Q: What does ML-r2SCAN+U shifted to the HSE06 gap give for Pb2PuO5 (C2/m)?
A: The real part of the refractive index for E ∥ c at 589 nm is 2.41.

Q: What does ML-r2SCAN shifted to the HSE06 gap give for TiAl10GeN12 (I41md)?
A: The real part of the refractive index for E ∥ c at 589 nm is 2.16.

Q: What does ML-r2SCAN+U shifted to the HSE06 gap give for UGeO4 (I41/a)?
A: The real part of the refractive index for E ∥ c at 589 nm is 2.06.

Q: What does ML-r2SCAN+rVV10 shifted to the HSE06 gap give for ordered Cs0.5Rb0.5YZnTe3 (Cmcm)?
A: The real part of the refractive index for E ∥ c at 589 nm is 2.87.

Q: What does ML-r2SCAN+rVV10 shifted to the HSE06 gap give for Ca3Mg6Al2Ga2Sb10 (P2_1)?
A: The real part of the refractive index for E ∥ c at 589 nm is 4.26.

Task: estimate the ML-r2SCAN+rVV10 shifted to the HSE06 gap result for Cu2FeGeO4 (P-3m1).
Answer: real part of the refractive index for E ∥ c at 589 nm 2.49

Task: estimate the ML-r2SCAN+rVV10 shifted to the HSE06 gap result for Cs2InBTe5 (Pc).
Answer: real part of the refractive index for E ∥ c at 589 nm 2.88

Task: estimate the ML-r2SCAN shifted to the HSE06 gap result for Ca2HfSe4 (Cmmm).
Answer: real part of the refractive index for E ∥ c at 589 nm 2.78

Q: What does ML-r2SCAN+U shifted to the HSE06 gap give for Ba4CoHfO8 (P21)?
A: The real part of the refractive index for E ∥ c at 589 nm is 2.19.

Task: estimate the ML-r2SCAN+U shifted to the HSE06 gap result for Ba3Ni2O5 (Immm).
Answer: real part of the refractive index for E ∥ c at 589 nm 2.28

Q: What does ML-r2SCAN+rVV10 shifted to the HSE06 gap give for CsK2CeFeHgTe5 (Cmcm)?
A: The real part of the refractive index for E ∥ c at 589 nm is 2.90.

Task: estimate the ML-r2SCAN+U+rVV10 shifted to the HSE06 gap result for TaMoCrO6 (P21212).
Answer: real part of the refractive index for E ∥ c at 589 nm 2.61

Task: estimate the ML-r2SCAN+rVV10 shifted to the HSE06 gap result for Na3SbSe2Te2 (Fmm2).
Answer: real part of the refractive index for E ∥ c at 589 nm 3.26

Task: estimate the ML-r2SCAN shifted to the HSE06 gap result for Cu2Ti3P6TeO24 (R3).
Answer: real part of the refractive index for E ∥ c at 589 nm 2.03

Q: What does ML-r2SCAN shifted to the HSE06 gap give for CoBi2B2MoClO10 (P4mm)?
A: The real part of the refractive index for E ∥ c at 589 nm is 2.31.

Task: estimate the ML-r2SCAN shifted to the HSE06 gap result for SrLaMgBiO5 (Pmm2).
Answer: real part of the refractive index for E ∥ c at 589 nm 2.23